Neural-network predictions for possibly hypothetical materials.

When Ti_W in WMoO6 in Amm2, orthorhombic (in the growth that favours it most) is calculated with ML-r2SCAN with HSE06 band edges (remark: further charges may be stable), the defect formation energy at mid-gap is 2.36 eV.